Machine-learning estimates, not calculations

Formula, Theory, Remark, Work of separation [J/m²]
tetragonal CuGaS₂(103)/monoclinic Te₂O₅(001) junction, surrogate r2SCAN+rVV10, -, 1.15
cubic PtAl(111)/cubic CdF₂(111) junction, surrogate r2SCAN+rVV10, this method failed a lab check: work of separation, 1.11
orthorhombic Ni₃B(010)/corundum-type Mg₄Nb₂O₉(0001) junction, surrogate r2SCAN+rVV10, this method failed a lab check: work of separation, 2.05
Ti₅Si₃(101̄0) with an Ir(111) overlayer, surrogate r2SCAN+rVV10, "this method has passed no lab check, and failed one on pairs that react", 5.53
tetragonal Pd₄Se(100)/MAX-phase Zr₂InN(0001) junction, surrogate r2SCAN+rVV10, -, 4.77
hexagonal Co(0001)/cubic SrCl₂(111) junction, surrogate r2SCAN+rVV10, this method failed a lab check: work of separation, 0.59
cubic Ni₃Ge(111)/body-centered cubic Na(111) junction, surrogate r2SCAN+rVV10, -, 1.42
hexagonal MoN(112̄0)/trigonal TiS₂(0001) junction, surrogate r2SCAN+rVV10, this method failed a lab check: work of separation, 1.56
full-Heusler Co₂FeSi(110)/cubic CuCl(110) junction, surrogate r2SCAN+rVV10, this method failed a lab check: work of separation, 1.58
hexagonal Nb₅N₆(101̄0)/rhombohedral Bi(011̄2) junction, surrogate r2SCAN+rVV10, -, 1.88
α-CaF₂(111)/tetragonal Ca₄Sb₂O(001) junction, surrogate r2SCAN+rVV10, -, 0.48
cubic YMg(111)/cubic InSb(100) junction, surrogate r2SCAN+rVV10, this method failed a lab check: work of separation, 2.53